# ML estimates for materials that may not exist (not calculations)

[ML-r2SCAN+rVV10 shifted to the HSE06 gap] triclinic C13H10Cl2O3 (P-1): n at 589 nm = 1.8
[ML-r2SCAN shifted to the HSE06 gap] triclinic Li2HgW2O8 (P-1): n at 589 nm = 2.2
[ML-r2SCAN shifted to the HSE06 gap] orthorhombic indium titanate (Pnma): n at 589 nm = 2.2
[ML-r2SCAN shifted to the HSE06 gap] orthorhombic CsMg2P3O10 (Pbcn): n at 589 nm = 1.6
[ML-r2SCAN+rVV10 shifted to the HSE06 gap] monoclinic Na2PaBr6 (P21/c): n at 589 nm = 1.8
[ML-r2SCAN+rVV10 shifted to the HSE06 gap] rhombohedral hafnium nitride bromide (R-3m): n at 589 nm = 2.4
[ML-r2SCAN+rVV10 shifted to the HSE06 gap] trigonal Rb3F2I (P-3m1): n at 589 nm = 1.6
[ML-r2SCAN shifted to the HSE06 gap] trigonal CaZn4S5 (P3m1): n at 589 nm = 2.3
[ML-r2SCAN+rVV10 shifted to the HSE06 gap] K3GaBi2 (Ibam): n at 589 nm = 3.3
[ML-r2SCAN+rVV10 shifted to the HSE06 gap] triclinic CeAgH2F8 (P-1): n at 589 nm = 1.8
[ML-r2SCAN+rVV10 shifted to the HSE06 gap] monoclinic Cr(HF2)F3 (C2/c): n at 589 nm = 1.5
[ML-r2SCAN+rVV10 shifted to the HSE06 gap] orthorhombic Ag2HgTeBr2 (Cmc21): n at 589 nm = 2.6
[ML-r2SCAN+rVV10 shifted to the HSE06 gap] monoclinic ordered Cs1.5Li0.5AgP (Pm): n at 589 nm = 3.3
[ML-r2SCAN+rVV10 shifted to the HSE06 gap] tetragonal Tl6Te5SeS6 (I-42d): n at 589 nm = 4.5
[ML-r2SCAN+rVV10 shifted to the HSE06 gap] triclinic C10H16Au10OS2 (P-1): n at 589 nm = 2.7
[ML-r2SCAN+rVV10 shifted to the HSE06 gap] triclinic C24H28Ni2 (P-1): n at 589 nm = 2.0
[ML-r2SCAN+rVV10 shifted to the HSE06 gap] triclinic C23H14Cr2O (P-1): n at 589 nm = 2.3
[ML-r2SCAN shifted to the HSE06 gap] trigonal Cd4O3(OH)2 (P-3m1): n at 589 nm = 2.2
[ML-r2SCAN shifted to the HSE06 gap] Nb3P6TeO24 (R3): n at 589 nm = 1.7
[ML-r2SCAN+rVV10 shifted to the HSE06 gap] C22H20Br12ZrN4P2 (P-1): n at 589 nm = 1.9
[ML-r2SCAN shifted to the HSE06 gap] monoclinic ordered Hf0.5Zr0.5Cd3F10 (P21): n at 589 nm = 1.6
[ML-r2SCAN+rVV10 shifted to the HSE06 gap] BaZr(BO3)2 (R-3c): n at 589 nm = 1.8
[ML-r2SCAN shifted to the HSE06 gap] hexagonal BaSrTcN3 (P63/mmc): n at 589 nm = 2.4
[ML-r2SCAN+rVV10 shifted to the HSE06 gap] monoclinic C7H7Br2N (P21/c): n at 589 nm = 1.9
[ML-r2SCAN+U shifted to the HSE06 gap] Mg8V5O16 (P-1): n at 589 nm = 2.0
[ML-r2SCAN shifted to the HSE06 gap] triclinic Sc4Fe2S9O36 (P-1): n at 589 nm = 1.7
[ML-r2SCAN shifted to the HSE06 gap] monoclinic Y7ScNb8O32 (C2): n at 589 nm = 2.2
[ML-r2SCAN+U shifted to the HSE06 gap] monoclinic Gd3FeCr2O12 (C2/c): n at 589 nm = 2.4
[ML-r2SCAN+rVV10 shifted to the HSE06 gap] monoclinic KSrPS4 (P21/m): n at 589 nm = 2.1
[ML-r2SCAN shifted to the HSE06 gap] trigonal Nb15BiO39 (P321): n at 589 nm = 2.4
[ML-r2SCAN+rVV10 shifted to the HSE06 gap] C14H16N6P4 (P21): n at 589 nm = 2.0
[ML-r2SCAN+rVV10 shifted to the HSE06 gap] orthorhombic K2AuSe2 (Immm): n at 589 nm = 2.6